Crystal, Symmetry, Theory, Result
BaLa2Y3Cu3Se9, R-3, ML-HSE, high-frequency relative permittivity 7.21
AgBeInTe3, Cm, ML-r²SCAN, r2SCAN electronic dielectric constant 8.7
LiBSe2, P-1, ML-HSE, high-frequency relative permittivity 4.40
NdPaO4, R-3m, ML-r²SCAN, high-frequency relative permittivity 4.95
Y2AlN3, Aem2, ML-r2SCANh, high-frequency relative permittivity 6.08
Ba2As2O7 (barium pyroarsenate), C2/m, ML-HSE, high-frequency relative permittivity 2.71
PbCo6F14, R-3, ML-HSE, high-frequency relative permittivity 2.62
Gd2MgO4, Cmce, ML-r2SCAN and HSE06, high-frequency relative permittivity 3.95
Sr3TeO6 (tristrontium tellurate), R-3, ML-HSE, high-frequency relative permittivity 3.10
Zn3Fe2SiGe3Se3S11, C222_1, ML-r²SCAN, high-frequency relative permittivity 6.49
Al2MoO4(SeO3), P2_1, ML-HSE, high-frequency relative permittivity 3.28
monoclinic lanthanum monosilicate, -, ML-r²SCAN, r2SCAN electronic dielectric constant 3.67
LaMgP2, P2_1/c, ML-r²SCAN, high-frequency relative permittivity 11.0
AsSeO2, P1, ML-HSE, high-frequency relative permittivity 3.91
CaBiO3, P2_1/c, ML-HSE, high-frequency relative permittivity 5.64
Tl2Ti2O5, C2/m, ML-r²SCAN, high-frequency relative permittivity 5.34